Estimates, from a fitted model

# ML-estimated highest phonon frequency ω_max [cm-1]; ML-estimated formation energy [eV/atom]; ML-estimated bulk modulus B [GPa]; ML-estimated volume per atom V₀ [Å³ per atom]; ML-estimated melting point [kelvins]
NaHCl2 (I4/mcm), 1374 -1.42 16 21 450
Zr0.92Ti0.08P2H2O6, 2265 -2.34 25 12.8 900
La2InSnO6, 642 -2.84 150 14.1 2100
ZrSe6O6, 697 -1.07 27 18.5 830
Tl0.8Cs1.2SiF6, 705 -3.12 21 18.1 710
Sr1.9Ba0.1Fe0.97Te0.89O6, 759 -2.38 150 12.6 1800
Cs0.8H0.2I, 412 -1.50 12 45 680
KH7O4 (P21/c), 3712 -1.21 20 9.2 450
La3CoSbS7, 379 -1.71 58 23 1500
Na2N2O7, 1385 -0.89 23 12.6 540
Y2Mg3I6Br6, 291 -1.70 16 35 880
Mn3P2H6O11 (Pbcn), 2772 -1.90 60 10.0 930
Cd2KIO6, 695 -1.16 74 15.1 1300
Mg0.2Hg0.8Se (P3221), 279 -0.46 47 27 1100
Ta6InAsO19, 1005 -2.76 170 12.7 1700
Lu6Fe2S3O9, 653 -3.00 140 14.4 1900
NaGd(WO4)2, 904 -2.68 110 12.8 1500
K3PO4, 1032 -2.52 39 16.4 1300
PbZn0.12Mn0.88O2, 569 -1.56 71 15.3 1400
Er2Zr2O7, 786 -3.84 170 13.0 2500
Nd2Cr2Te3H6Se6, 1397 -0.73 36 20 880
Bi3Ge2ClO8, 828 -1.58 56 16.0 1300
Ag2GeO3, 793 -1.01 79 14.3 1000
NbSb, 233 -0.38 130 21 1900
Cs4Be3O5, 985 -2.25 39 19.5 1200
Ge0.93Sn0.07, 293 -0.01 71 23 900
C16H8Cl2N2S0.5O1.5, 3322 -0.02 13 11.3 590
Sr2GaFeO5, 722 -2.57 130 13.3 1800
YCo3B4O12, 1337 -2.34 180 9.3 1600
Sm2MoO5, 733 -3.19 150 13.7 2100
K1.46Fe4O7H0.54, 1112 -1.72 90 12.7 1400
AlSe, 445 -0.98 30 24 1400